Estimates for ideal, clean interfaces

Crystal, Theory, Remark, Result
Fe3O4(111) on a cubic La(111) substrate, estimated r2SCAN+rVV10, -, work per unit area to separate the interface into two free surfaces 2.7 J/m2
AlGaN2(010) [wurtzite (10-10)] on a Ba3P14(010) substrate, estimated r2SCAN+rVV10, -, work per unit area to separate the interface into two free surfaces 0.98 J/m2
YPtSb(110) on an YScO3(100) substrate, estimated r2SCAN+rVV10, -, work per unit area to separate the interface into two free surfaces 1.19 J/m2
P-6m2 MoP(0001) on Pnma LaBO3(011), estimated r2SCAN+rVV10, this method failed a lab check: work of separation, work per unit area to separate the interface into two free surfaces 1.49 J/m2
P42/mnm SnO2(100) on P42/mmc PtS(101), estimated r2SCAN+rVV10, -, work per unit area to separate the interface into two free surfaces 0.71 J/m2
Mn2Au(001) on a Ni3N(0001) substrate, estimated r2SCAN+rVV10, -, work per unit area to separate the interface into two free surfaces 4.18 J/m2
TmIn3(110) on a ScNiBi(110) substrate, estimated r2SCAN+rVV10, this method failed a lab check: work of separation, work per unit area to separate the interface into two free surfaces 2.26 J/m2
Pd(110) on a tetragonal ZrO2(001) substrate, estimated r2SCAN+rVV10, this method failed a lab check: work of separation, work per unit area to separate the interface into two free surfaces 1.31 J/m2
interface between Be(0001) and Ti-terminated Ti5Si3(10−11) (Mn5Si3 type), estimated r2SCAN+rVV10, "this method has passed no lab check, and failed one on pairs that react", reversible work per unit area to separate the interface into two free surfaces 3.01 J/m2
Ir2P(100) on a VIr3(111) substrate, estimated r2SCAN+rVV10, -, work per unit area to separate the interface into two free surfaces 5.38 J/m2
Pt2Si(101) on an AlB2(10-11) substrate, estimated r2SCAN+rVV10, -, work per unit area to separate the interface into two free surfaces 2.52 J/m2
Ti5Al2C3(0001) on a LiPd(0001) substrate, estimated r2SCAN+rVV10, -, work per unit area to separate the interface into two free surfaces 4.46 J/m2
GdVO4(110) on a Tl2O(0001) substrate, estimated r2SCAN+rVV10, -, work per unit area to separate the interface into two free surfaces 0.31 J/m2
KLaS2(10-14) on a SrTiO3(100) substrate, estimated r2SCAN+rVV10, -, work per unit area to separate the interface into two free surfaces 0.81 J/m2
interface between Pb(111) and Hf-terminated SrHfO3(101) (orthorhombic perovskite type), estimated r2SCAN+rVV10, this method failed a lab check: a work of adhesion's change between two substrates, reversible work per unit area to separate the interface into two free surfaces 0.62 J/m2
Zr(0001) on a ZnF2(101) substrate, estimated r2SCAN+rVV10, this method failed a lab check: work of separation, work per unit area to separate the interface into two free surfaces 2.88 J/m2
TaSi2(10-10) on a fcc Co(111) substrate, estimated r2SCAN+rVV10, -, work per unit area to separate the interface into two free surfaces 4.07 J/m2
Sb2S3(100) on a BaO(100) substrate, estimated r2SCAN+rVV10, -, work per unit area to separate the interface into two free surfaces 0.37 J/m2
Y5Ge3(10-10) on an IrSi(101) substrate, estimated r2SCAN+rVV10, -, work per unit area to separate the interface into two free surfaces 3.43 J/m2
La10Si8O3(10-10) on a RuAl(110) substrate, estimated r2SCAN+rVV10, -, work per unit area to separate the interface into two free surfaces 3 J/m2
TiW(100) [bcc (100)] on a B(01-12) substrate, estimated r2SCAN+rVV10, this method failed a lab check: work of separation, work per unit area to separate the interface into two free surfaces 4.8 J/m2
NiSi(111) on a Zr2N2S(0001) substrate, estimated r2SCAN+rVV10, this method failed a lab check: work of separation, work per unit area to separate the interface into two free surfaces 2.14 J/m2
Cr3C2(001) on a TlErS2(0001) substrate, estimated r2SCAN+rVV10, this method failed a lab check: work of separation, work per unit area to separate the interface into two free surfaces 0.93 J/m2
Ta3AlC2(0001) on a V3B2(110) substrate, estimated r2SCAN+rVV10, -, work per unit area to separate the interface into two free surfaces 5.98 J/m2